{"formula": "CoAl₁₆Tm₃", "sg": "P2", "xc": "ML-r²SCAN", "reflectance (550 nm) [%]": 64.3}
{"formula": "YBe13", "sg": "Fm-3c", "xc": "ML-r²SCAN", "reflectance (550 nm) [%]": 47.0}